Machine-learning estimates, not calculations

hexagonal Tb(10-10) grown on orthorhombic Ba2ZnAs2(010) | estimated r2SCAN+rVV10 (remark: this method failed a lab check: work of separation) | W_sep 1.12 J m-2
hexagonal Ru(0001) grown on cubic HfO2(111) | estimated r2SCAN+rVV10 (remark: this method failed a lab check: work of separation) | W_sep 1.41 J m-2
L12 CuAu3(111) grown on tetragonal LaCuOS(001) | estimated r2SCAN+rVV10 (remark: this method failed a lab check: work of separation) | W_sep 1.5 J m-2
bcc Mo(110) grown on TaN(10-11) (P-62m) | estimated r2SCAN+rVV10 | W_sep 4.14 J m-2
Re(0001) on a MnP-type NiGe(111) substrate | estimated r2SCAN+rVV10 (remark: this method has passed no lab check, and failed one on pairs that react) | W_sep 3.93 J m-2
hexagonal La(0001) grown on D022 NbGa3(101) | estimated r2SCAN+rVV10 | W_sep 3 J m-2
tetragonal InGaAs2(100) [zincblende (110)] grown on pyrite-type RuSe2(100) | estimated r2SCAN+rVV10 | W_sep 1.1 J m-2
trigonal Ni2In3(10-10) grown on cubic NiAl(110) | estimated r2SCAN+rVV10 | W_sep 2.42 J m-2